Surrogate-model predictions

4H-SiC, Sc at a Si site beside a Cl atom occupying a Si site by ML-predicted HSE06 -> E_B (neutral) 2.63 eV